Surrogate-model predictions

At the surrogate r2SCAN+rVV10 level, Fm3̄m actinium dihydride (111) on a P6̄m2 indium monoselenide (0001) substrate (remark: this method failed a lab check: work of separation) shows a work of separation of 1.3 J m-2. At the surrogate r2SCAN+rVV10 level, Fm3̄m yttrium monoselenide (100) on a Pnnm platinum digermanide (110) substrate shows a work of separation of 1.6 J m-2.